# Estimates from a network trained on simulations (not calculations)

## HgO [P3221]
ML-HSE06+D3 results
predicted E_g: 2.60 eV

## HfTa2O7 [Ima2]
ML-hybrid DFT (HSE06) results
predicted E_g: 4.53 eV